a-Mg–Ge–O (23 at.% Mg, 18 at.% Ge and 59 at.% O); ML-HSE06 (remark: a learned potential made the glass); estimated gap with tail states: 4.6 eV
a-Si–La–Ti–O–N (19 at.% Si, 10.7 at.% La, 6.1 at.% Ti, 60.4 at.% O and 3.9 at.% N); ML-r2SCAN (remark: a learned potential made the glass); estimated gap with tail states: 3.0 eV
a-As<sub>3</sub>Se<sub>7</sub>; ML-HSE06 (remark: a learned potential made the glass); estimated gap without tail states: 2.2 eV
amorphous As31Si13Ge13Se34Te9; ML-r2SCAN+D3 (remark: a learned potential made the glass); estimated gap without tail states: 1.5 eV
amorphous Sb19S22Te59; ML-r2SCAN+D3 (remark: a learned potential made the glass); estimated gap without tail states: 0.9 eV
a-GaSiS (atomic ratio Ga:Si:S = 4:53:43); ML-HSE06 (remark: a learned potential made the glass); estimated gap without tail states: 2.4 eV
a-GaGeAsTe (atomic ratio Ga:Ge:As:Te = 31:6:51:12); ML-HSE06 (remark: a learned potential made the glass); estimated gap without tail states: 1.8 eV
amorphous Te68Al32 oxynitride with 40% N; ML-r2SCAN (remark: a learned potential made the glass); estimated gap with tail states: 1.8 eV
a-GaAsTeS (atomic ratio Ga:As:Te:S = 38:16:16:30); ML-r2SCAN+D3 (remark: a learned potential made the glass); estimated gap without tail states: 1.7 eV
a-SiSbTeS (atomic ratio Si:Sb:Te:S = 15:16:11:58); ML-HSE06 (remark: a learned potential made the glass); estimated gap without tail states: 2.4 eV
amorphous S81Mg19 oxynitride with 23% N; ML-HSE06 (remark: a learned potential made the glass); estimated gap with tail states: 4.4 eV
a-GaSbSe (atomic ratio Ga:Sb:Se = 63:15:22); ML-HSE06 (remark: a learned potential made the glass); estimated gap without tail states: 1.7 eV
amorphous As80Te15Se5; ML-HSE06 (remark: a learned potential made the glass); estimated gap without tail states: 1.5 eV
melt-quenched amorphous As0.35Te0.45Se0.08S0.12; ML-r2SCAN+D3 (remark: a learned potential made the glass); estimated gap without tail states: 1.2 eV
a-SiS (atomic ratio Si:S = 28:72); ML-r2SCAN+D3 (remark: a learned potential made the glass); estimated gap without tail states: 3.1 eV
a-Si–La–O–N (27.4 at.% Si, 9.6 at.% La, 50.4 at.% O and 12.6 at.% N); ML-HSE06 (remark: a learned potential made the glass); estimated gap with tail states: 4.7 eV